Estimates, from a fitted model

ML-estimated lattice thermal conductivity [W/m·K]
Co₃In₂CdSe₇ = 3.02
GeTe₃Rh (R3̄) = 2.74
KZrZnCuAs₃ = 2.06
NaYbTe₂ = 1.45
Bi₂CrTe = 1.39
Nb₀.₆Ta₀.₂NiSb = 3.52
Sr0.94Fe4Sb11.78Bi0.3 = 1.56
LuNi0.93SbIr0.07 = 4.38
Be₃Sn₃SbGa₃P₈ = 15.9
Ca₉Zn₆Ga₃Sb₁₃ = 1.14
Sn₀.₉Zr₀.₁S = 0.76
Sr₀.₇₉₉La₀.₁₄₁Mn₄Sb₁₂.₀₈ = 1.13
Zn0.56Cd0.44Se = 4.64
Os₂B₄Mn₅ = 17.1
CdSiFe₂ = 4.26
La₀.₈₉Ru₀.₈Fe₃.₂Sb₁₂.₀₂ (Im3̄) = 1.45
Al₄Se₃ = 3.04
Sc₆SiS₅ = 11.1
Ta2Fe0.92Pd0.08B2 = 30.7
CeAuAl = 4.01
HgCdTe2 = 1.01
Y₄MgSi₃Ni₁₀ = 4.26
PbGe₄Te₇ = 0.66
Sr₃Ge₂In₄ = 1.40